Estimates, from a fitted model

compound | ML-estimated Debye θ [kelvin]
Ca3Co2S6 is 307
Ba2Be2Ni(SeO)2 is 286
Pb0.9Sn0.4Se0.6Te0.1 is 158
TaTe0.71Se1.29 is 166
SiAg2PbS5 is 187
CuRhSnTe4 (No. 74) is 186
VMgNi2 is 358
Nb0.88V0.12 is 270
Sr9Co7ClO19 is 369
Na2Ti2Ga2O is 338
Li2Ti9BiAu4 is 287
HfSbIr is 274
Gd2TiS5 is 329
LaP12Rh4 is 512
LuBi0.04Ge1.96 is 278
Ba0.1Sn0.9Se0.2O0.8 is 227
GaNBr12Si3 is 133
HfTeO is 225
PRhSe3 (No. 12) is 195
Pr3V4In3Cu2O21 is 376
Mn5Sb2Al is 294
YGePd is 302
Ge3Rh7 is 327
SZnAs is 283
Sr5Cu11Ge8 is 317
TePd2Ge is 199
NbTaMo is 307
Li3AuO is 340
Hf6Rh7Al16 is 362
GdCu0.32In1.68 is 231
Nb0.76Hf0.24 is 215
LaFeAs2 is 287